Properties predicted by machine learning for materials that may not exist (not simulated directly).

ML-DFT-r2SCAN predicts that ZnIrSbO6 (P42nm) has a valence-band hole effective mass of 4 mₑ.

ML-r²SCAN+rVV10 predicts that Sr3AlAs3 (Pnma) has a valence-band hole effective mass of 0.8 mₑ.

ML-DFT-r2SCAN predicts that IrRu on top of amorphous Al2O3 (remark: a learned potential made the glass) has an unrelaxed work of separation of 1.6 J/m².

ML-HSEsol gives GdPt2Au3O6 (C2/m) an estimated bandgap of 1.3 eV.

an ML model of the study of adsorption in HSE06 (starting from r²SCAN's structures) gives a (112)-oriented Ga2SbAs surface (P-4m2) an E_ads of OH (HSE06) of 0.3 eV.

ML-DFT-HSE06 predicts that an Al-for-Zn substitution in Sr2ZnPdO5 (Cmc21) (remark: further charges may be stable) has a (+/0) donor level above the valence band of 1.4 eV.

ML-DFT-r2SCAN predicts that a (110)-oriented ScNi24Pd6Pt23 surface (P2/m) has a ΔE_NH3* (r2SCAN) of -1.2 eV.

ML-r²SCAN+rVV10 gives C6H18Cl3InO3S3 (P-1) a formation energy per atom of -0.5 eV/atom.

ML-r²SCAN+rVV10 predicts that Zn0.54Ge0.17W0.15Si0.14O1.61 glass (remark: a learned potential made the glass) has a Young's modulus of 69 GPa.

ML-DFT-r2SCAN gives Ga2OSe2 (Imm2) an estimated bandgap of 1.8 eV.

ML-r²SCAN with HSE06's shift predicts that amorphous Al55Hf37Si8 oxynitride with 41% N (remark: a learned potential made the glass; this method failed a lab check) has an estimated Tauc gap of 4.0 eV.

ML-r²SCAN+rVV10 with HSE06 band edges gives a N-for-Se substitution in Ga7Se10 (R32) (in the growth environment that most promotes this defect) (remark: further charges may be stable) a defect formation energy with E_F halfway between the VBM and CBM of 1.6 eV.

ML-r²SCAN+rVV10 gives Rb2Li2Hf3Se3S6 (Cmcm) a bulk elastic modulus of 37 GPa.

ML-r²SCAN+rVV10 predicts that monolayer α-In2Se3 (octahedral In down) on V(110) has an unrelaxed work of separation W_sep of 6.1 J/m².

ML-r²SCAN+rVV10 gives amorphous Al49Si26Zr19Ti6 oxide (remark: a learned potential made the glass) an energy of formation ΔE_f of -3.2 eV/atom.

ML-r²SCAN with HSE06 band edges predicts that Ta on Th's site in Ca2ThSi8O20 (I422) (in the growth that favours it most) (remark: further charges may be stable) has a defect formation energy with E_F halfway between the VBM and CBM of 2.4 eV.

ML-r²SCAN+rVV10 gives CsNaB2Br8 (P-3) a valence-band hole effective mass of 5 mₑ.

ML-r²SCAN with HSE06 band edges predicts that a Ga-for-Ge substitution in Ge7Si9 (Pm) (remark: further charges may be stable) has a (0/-) acceptor level above the valence band of 0.0 eV.

ML-DFT-HSE06 gives YInGeO5 (C2/c) an estimated bandgap of 4.2 eV.

ML-r²SCAN+U+rVV10 gives LiAgNi2V2O8 (P-1) an elastic shear modulus of 45 GPa.

ML-r²SCAN+rVV10 with HSE06 band edges predicts that CuPd(110) on LaInO3(100) (orthorhombic perovskite structure) has a barrier height Φ_Bn of 1.9 eV.

ML-r²SCAN+rVV10 with HSE06 band edges predicts that Li on Cd's site in CdZn3Te4 (P-43m) (remark: further charges may be stable) has a (0/-) acceptor level above the valence band of 0.1 eV.

ML-r²SCAN+rVV10 with HSE06 band edges gives Ta(110)/BaO(001) (rock salt structure) a barrier height Φ_Bn of -0.1 eV.

ML-DFT-r2SCAN predicts that Sr9Ca3Ta8Sn8O48 (P-1) has an electronic part of the relative permittivity (ε_el) of 4.1.

ML-r²SCAN+rVV10 predicts that silicon yttrium aluminum oxynitride glass (Y/(Si+Y+Al) = 0.37, Al/(Si+Y+Al) = 0.21, N/(N+O) = 0.15) (remark: a learned potential made the glass) has a Young's modulus of 112 GPa.

ML-DFT-r2SCAN gives Ru as a dilute alloying solute in Hf (hafnium metal) (P63/mmc) a ΔH_sol (elemental solute reference) of 0.5 eV.

ML-DFT-r2SCAN gives Ca2MoN3 (C2/c) an average linear thermal expansion coefficient at 300 K of 11 ppm/K.

ML-DFT-r2SCAN gives the (210) surface of NbO2I (P4/n) a surface energy σ of 0.2 J/m².

ML-DFT-r2SCAN predicts that Ag3HgGeIr6 (I4mm) has an estimated bandgap of 0.0 eV.

ML-r²SCAN+rVV10 predicts that Bi(0001)/HfGeO4(001) (scheelite structure) (remark: this method failed a lab check) has a separation work of 0.3 J/m².

ML-r²SCAN with HSE06 band edges predicts that an Al-for-Ge substitution in orthorhombic dicalcium germanide (in the growth environment that most promotes this defect) (remark: further charges may be stable) has a defect formation energy with E_F halfway between the VBM and CBM of 0.3 eV.

ML-DFT-r2SCAN predicts that Fe3Tc on top of amorphous SiO2 (remark: a learned potential made the glass; this method failed a lab check) has a gate electrode EWF of 4.2 eV.